Machine-learning estimates, not calculations

* 3C-SiC, V_Si-mediated Re_Si diffusion, q = +1: ML-estimated r²SCAN migration barrier 4.78 eV